Machine-learning estimates, not calculations

## Ta2Te3(20-1) [C2/m]/Cr2AlC(10-10) [P63/mmc]
surrogate r2SCAN+rVV10 results
interfacial work of separation: 0.55 J/m2

## Ru2Si(001) [Pnma]/Ru(10-11) [P63/mmc]
surrogate r2SCAN+rVV10 results
interfacial work of separation: 4.88 J/m2

## BaAg5(0001) [P6/mmm]/AgGaS2(103) [I-42d]
surrogate r2SCAN+rVV10 results
remark: this method failed a lab check: work of separation
interfacial work of separation: 1.51 J/m2

## Hf(0001)/InTaO4(010) stack
surrogate r2SCAN+rVV10 results
remark: this method failed a lab check: a work of adhesion's change between two substrates
interfacial work of separation: 3.33 J/m2

## TiSe2(0001) [P-3m1]/KMnF3(111) [Pm-3m]
surrogate r2SCAN+rVV10 results
remark: this method failed a lab check: work of separation
interfacial work of separation: 0.3 J/m2

## SnTe(100) [Fm-3m]/LiCl(100) [Fm-3m]
surrogate r2SCAN+rVV10 results
interfacial work of separation: 0.24 J/m2

## V(110)/Sr-terminated SrVO3(001) stack
surrogate r2SCAN+rVV10 results
remark: this method has passed no lab check, and failed one on pairs that react
interfacial work of separation: 1.68 J/m2

## Co(100) [Fm-3m]/YCo5(0001) [P6/mmm]
surrogate r2SCAN+rVV10 results
interfacial work of separation: 4.21 J/m2

## Be(10-10) [P63/mmc]/RbCl(100) [Fm-3m]
surrogate r2SCAN+rVV10 results
remark: this method failed a lab check: work of separation
interfacial work of separation: 0.35 J/m2

## SrZnO2(001) [Pnma]/CrI3(0001) [R-3]
surrogate r2SCAN+rVV10 results
interfacial work of separation: 0.47 J/m2

## Ta4N5(001) [I4/m]/VB(010) [Cmcm]
surrogate r2SCAN+rVV10 results
interfacial work of separation: 3.24 J/m2

## LaRh2(111) [Fd-3m]/Cd(0001) [P63/mmc]
surrogate r2SCAN+rVV10 results
interfacial work of separation: 2.25 J/m2

## AuZn(110) [Pm-3m]/CuInO2(01-12) [R-3m]
surrogate r2SCAN+rVV10 results
remark: this method failed a lab check: work of separation
interfacial work of separation: 1.2 J/m2

## RbDyS2(0001) [R-3m]/ZrO2(111) [Fm-3m]
surrogate r2SCAN+rVV10 results
interfacial work of separation: 0.2 J/m2

## HfW2(110) [Fd-3m]/Ho(10-10) [P63/mmc]
surrogate r2SCAN+rVV10 results
interfacial work of separation: 3.84 J/m2

## YMg(110) [Pm-3m]/FeRh(100) [Pm-3m]
surrogate r2SCAN+rVV10 results
interfacial work of separation: 3.41 J/m2